Estimated by a model fitted to DFT

With surrogate hybrid DFT (HSE06), we obtain for a pair made of a fluorine interstitial defect and a nitrogen interstitial defect (F_i–N_i) in monoclinic HfO2 in P21/c (remark: shallow levels aren't counted) an ε(3+/2+) − Ev of 0.38 eV.
With estimated hybrid DFT (HSE06), we obtain for F on N's site next to interstitial K in h-BN in P63/mmc (remark: shallow levels aren't counted) an ε(+/0) − Ev of 3.46 eV.
Calculations on a pair made of a substitutional copper impurity at the gallium site and a vanadium interstitial defect in zincblende GaAs with estimated hybrid DFT (HSE06) (remark: shallow levels aren't counted) yield an ε(+/0) − Ev of 0.28 eV.
With ML-predicted hybrid DFT (HSE06), we obtain for a pair made of a substitutional nitrogen impurity at the oxygen site and an oxygen monovacancy (N_O–V_O) in wurtzite BeO in P63mc (remark: shallow levels aren't counted) an ε(−/3−) − Ev of 8.93 eV.
With ML-predicted hybrid DFT (HSE06), we obtain for Ag on Si's site next to As on Si's site in alpha-quartz SiO2 in P3221 (remark: shallow levels aren't counted) an ε(0/−) − Ev of 2.45 eV.
Calculations on a pair made of a substitutional phosphorus impurity at the oxygen site and a sodium interstitial defect (P_O–Na_i) in ordered Hf0.5Zr0.5O2 in Pc (compositionally ordered alloy) with ML-hybrid DFT (HSE06) (remark: shallow levels aren't counted) yield an ε(2+/0) − Ev of 2.47 eV.
Calculations on a pair made of a substitutional sodium impurity at the silicon site and a carbon interstitial defect (Na_Si–C_i) in β-Si3N4 with ML-estimated hybrid DFT (HSE06) (remark: shallow levels aren't counted) yield an ε(2−/3−) − Ev of 3.96 eV.
With ML-predicted hybrid DFT (HSE06), we obtain for Re on C's site next to interstitial Na in 4H-SiC in P63mc (remark: shallow levels aren't counted) an ε(+/0) − Ev of 2.45 eV.
Calculations on a pair made of a substitutional carbon impurity at the nitrogen site and a substitutional calcium impurity at the gallium site (C_N–Ca_Ga) in α-GaN with ML-estimated hybrid DFT (HSE06) (remark: shallow levels aren't counted) yield an ε(2+/0) − Ev of 0.8 eV.
With ML-hybrid DFT (HSE06), we obtain for a pair made of a substitutional arsenic impurity at the oxygen site and a substitutional yttrium impurity at the aluminum site (As_O–Y_Al) in alpha-Al2O3 (remark: shallow levels aren't counted) an ε(3+/2+) − Ev of 1.7 eV.
With ML-estimated hybrid DFT (HSE06), we obtain for a pair made of a substitutional lutetium impurity at the silicon site and a carbon interstitial defect (Lu_Si–C_i) in hafnon (HfSiO4) (remark: shallow levels aren't counted) an ε(0/−) − Ev of 3.89 eV.
Calculations on a pair made of substitutional oxygen and a sodium interstitial defect (O_C–Na_i) in cubic diamond (C) with surrogate hybrid DFT (HSE06) (remark: shallow levels aren't counted) yield an ε(2+/+) − Ev of 0.49 eV.
Calculations on a pair made of an oxygen monovacancy and a lithium interstitial defect (V_O–Li_i) in rutile (TiO2) with estimated hybrid DFT (HSE06) (remark: shallow levels aren't counted) yield an ε(3+/+) − Ev of 3.03 eV.
Calculations on a pair made of a substitutional iron impurity at the aluminum site and a substitutional tellurium impurity at the nitrogen site (Fe_Al–Te_N) in wurtzite AlN with ML-hybrid DFT (HSE06) (remark: shallow levels aren't counted) yield an ε(+/0) − Ev of 2.65 eV.
With estimated hybrid DFT (HSE06), we obtain for a pair made of a substitutional silicon impurity at the oxygen site and a chlorine interstitial defect (Si_O–Cl_i) in baddeleyite (ZrO2) (remark: shallow levels aren't counted) an ε(6+/5+) − Ev of 1.89 eV.
With ML-hybrid DFT (HSE06), we obtain for a pair made of a substitutional barium impurity at the yttrium site and a vanadium interstitial defect in C-type Y2O3 (remark: shallow levels aren't counted) an ε(3+/2+) − Ev of 0.02 eV.